{"formula": "amorphous silicon germanium oxynitride (Si₀.₈₆Ge₀.₁₄O₀.₈N₀.₈)", "xc": "ML-r²SCAN+rVV10", "remark": "a learned potential made the glass", "formation energy [eV/atom]": -1.8}
{"formula": "amorphous Sb37Te34Se29", "xc": "ML-r²SCAN+rVV10", "remark": "a learned potential made the glass", "formation energy [eV/atom]": -0.1}
{"formula": "amorphous zirconium hafnium oxynitride (Zr₀.₆₂Hf₀.₃₈O₁.₁₅N₀.₅₆₇)", "xc": "ML-r²SCAN+rVV10", "remark": "a learned potential made the glass", "formation energy [eV/atom]": -3.0}
{"formula": "a-SiH (atomic ratio Si:H = 53:47, density 1.964 g/cm³)", "xc": "ML-r²SCAN+rVV10", "remark": "a learned potential made the glass", "formation energy [eV/atom]": 0.2}